crystal  symmetry  system  functional  remark  result
Li$_3$TiV$_2$O$_6$  Pmm2  -  ML-HSE06  -  estimated VBM–CBM gap 1.07 eV
RbGaS$_3$  P2$_1$/c  vacancy on the Rb sublattice (V$_\text{Rb}$), in the growth limit that most favours this defect  ML-r2SCAN with HSE06 band edges  further charges may be stable  formation energy with the Fermi level at midgap -0.02 eV